Machine-learning estimates, not calculations

{"formula": "film of cubic PtIn2(111) on rhombohedral NiTiO3(0001)", "xc": "ML-predicted r2SCAN+rVV10", "remark": "this method failed a lab check: work of separation", "W_sep [J m⁻²]": 1.44}
{"formula": "film of cubic Ir(110) on cubic VIr3(100)", "xc": "ML-predicted r2SCAN+rVV10", "W_sep [J m⁻²]": 6.32}
{"formula": "film of cubic TbMg(110) on orthorhombic Ca3GeO(121)", "xc": "ML-predicted r2SCAN+rVV10", "remark": "this method failed a lab check: work of separation", "W_sep [J m⁻²]": 1.04}
{"formula": "film of cubic CsCl(110) on cubic Mg2GeO4(110)", "xc": "ML-predicted r2SCAN+rVV10", "W_sep [J m⁻²]": 1.08}